NiPtGe (P4/nmm), (112) surface
functional: ML-DFT-r2SCAN
work function Φ: 4.95 eV